Machine-learning estimates, not calculations

{"compound": "Pm-3m LaSn3(111)/R-3m Sb(0001) junction", "method": "surrogate r²SCAN+rVV10", "work of separation per unit area [J/m^2]": 0.69}
{"compound": "Fm-3m Ag(111)/R-3c Fe2O3(0001) junction", "method": "surrogate r²SCAN+rVV10", "remark": "this method failed a lab check: work of separation", "work of separation per unit area [J/m^2]": 1.47}
{"compound": "Pm-3m ThRh3(100)/P21/m ZrTe3(001) junction", "method": "surrogate r²SCAN+rVV10", "work of separation per unit area [J/m^2]": 2.47}
{"compound": "P6/mmm La10Si8O3(10-10) on P4/mmm PdHg(101)", "method": "surrogate r²SCAN+rVV10", "work of separation per unit area [J/m^2]": 2.2}
{"compound": "Fm-3m Au(111)/Cmcm LaRh(111) junction", "method": "surrogate r²SCAN+rVV10", "work of separation per unit area [J/m^2]": 2.38}
{"compound": "Pnnm CrB4(001)/Im-3m Li(110) junction", "method": "surrogate r²SCAN+rVV10", "work of separation per unit area [J/m^2]": 2.54}
{"compound": "Fm-3m ZrB12(110)/Fm-3m YB12(110) junction", "method": "surrogate r²SCAN+rVV10", "work of separation per unit area [J/m^2]": 6.28}
{"compound": "Pm-3m VTc(111)/I4/mmm TiAl3(112) junction", "method": "surrogate r²SCAN+rVV10", "work of separation per unit area [J/m^2]": 4.16}